Surrogate-model predictions

crystal; functional; remark; separation work [J/m2]
Pmmn Ag3Sn (100)/I-42d AgGaS2 (110) interface; ML-estimated r²SCAN+rVV10; this method failed a lab check: work of separation; 0.8
Imma BaPbO3(100) on Ima2 Ca2Al2O5(010); ML-estimated r²SCAN+rVV10; -; 1.8
I4/mcm Mo2B (001)/Pm-3m YMg (100) interface; ML-estimated r²SCAN+rVV10; -; 4
Fd-3m Bi2Ir2O7 (110)/Pm-3m RbAu (110) interface; ML-estimated r²SCAN+rVV10; this method failed a lab check: work of separation; 1.2
Fd-3m TiW (110) [bcc (110)]/P42/mnm TaO2 (100) interface; ML-estimated r²SCAN+rVV10; -; 2.8
Pm-3m SrHg (110)/P-3m1 La2O3 (01-11) interface; ML-estimated r²SCAN+rVV10; this method failed a lab check: work of separation; 0.7
P6/mmm CoSn (0001)/P-31c Ti3O (0001) interface; ML-estimated r²SCAN+rVV10; -; 5.1
Cmcm Hf3AlN (021)/Fm-3m SrO (100) interface; ML-estimated r²SCAN+rVV10; this method failed a lab check: work of separation; 1.1